VNbB₄ (#191)
functional: ML-DFT (r2SCAN)
ħω_p (max): 6.89 eV

B₈Mo₃Pd (#8)
functional: ML-DFT (r2SCAN)
ħω_p (max): 4.40 eV

MgFeRuP₂ (#119)
functional: ML-DFT (r2SCAN)
ħω_p (max): 3.02 eV

BaCaIr₂N₂ (#115)
functional: ML-DFT (r2SCAN)
ħω_p (max): 6.49 eV

Ag₂InSeS₂ (#9)
functional: ML-DFT (r2SCAN)
ħω_p (max): 2.38 eV

ZrNiAu (P-62m)
functional: ML-DFT (r2SCAN)
ħω_p (max): 4.40 eV

Ru₈Ni₂In (#71)
functional: ML-DFT (r2SCAN)
ħω_p (max): 4.46 eV

La3Cu8Ag (R3m)
functional: ML-DFT (r2SCAN)
ħω_p (max): 2.67 eV